Machine-learning estimates, not calculations

P6_222 niobium digermanide (10-11)/P6/mmm LaCu2(0001) / surrogate r2SCAN+rVV10 / work of separation (WoS): 2.77 J/m²
Fm-3m vanadium nitride (100)/Pm-3m Ti3InN(100) / surrogate r2SCAN+rVV10 / work of separation (WoS): 4.83 J/m²
P6_3/mmc AlTi4N3(0001)/I-42m Zr3GeO8(001) / surrogate r2SCAN+rVV10 (remark: this method failed a lab check: work of separation) / work of separation (WoS): 4.24 J/m²
P2_1/m zirconium tritelluride (001)/I4/mmm zirconium trialuminide (101) / surrogate r2SCAN+rVV10 / work of separation (WoS): 1.37 J/m²
Fm-3m titanium nitride (100)/P6_3/mmc neodymium(0001) / surrogate r2SCAN+rVV10 / work of separation (WoS): 1.68 J/m²
P4/nmm Ta2Se(001)/P4/nmm calcium hydride bromide (001) / surrogate r2SCAN+rVV10 (remark: this method failed a lab check: work of separation) / work of separation (WoS): 0.25 J/m²
P4/mmm platinum manganese (101)/R-3m KLaTe2(01-12) / surrogate r2SCAN+rVV10 (remark: this method failed a lab check: work of separation) / work of separation (WoS): 1.23 J/m²
Amm2 barium titanate (010)/Pm-3m potassium magnesium fluoride (100) / surrogate r2SCAN+rVV10 / work of separation (WoS): 0.87 J/m²
Pm-3m SrHg(100)/F-43m gallium arsenide (100) / surrogate r2SCAN+rVV10 (remark: this method failed a lab check: work of separation) / work of separation (WoS): 2.28 J/m²
F-43m CdTe(111)B on P63mc PbI2(0001) / surrogate r2SCAN+rVV10 / work of separation (WoS): 0.22 J/m²
I4/mcm ditungsten boride (001)/I4/mcm dimolybdenum boride (101) / surrogate r2SCAN+rVV10 / work of separation (WoS): 6.1 J/m²
Fm-3m nickel(110)/I4/mcm Pt3Ge(211) / surrogate r2SCAN+rVV10 / work of separation (WoS): 3.79 J/m²
Pm-3m PaIr3(111)/Pm-3m PrMg(110) / surrogate r2SCAN+rVV10 / work of separation (WoS): 3.24 J/m²
P4_2/mnm dititanium nitride (210)/Pnma GaO2H(100) / surrogate r2SCAN+rVV10 (remark: this method failed a lab check: work of separation) / work of separation (WoS): 2.36 J/m²
K(110) on WSi2(101) (molybdenum disilicide structure) / surrogate r2SCAN+rVV10 (remark: this method has passed no lab check, and failed one on pairs that react) / interfacial cleavage energy: 1.29 J/m²
P6/mmm ThIr5(10-10) on Pmmn Cu3Sn(021) / surrogate r2SCAN+rVV10 / work of separation (WoS): 3.59 J/m²